{"compound": "N9NiO5Si5", "space_group": "Imm2", "system": "(010) face", "method": "ML-RPBE", "OH adsorption energy (RPBE) [eV]": 0.52}
{"compound": "γ-AgMgSb", "system": "(111) face", "method": "an ML model of the study of adsorption in HSE06+D4 (starting from r2SCAN's structures)", "ΔE_ads(OH) at the HSE06-D4 level [eV]": -0.90}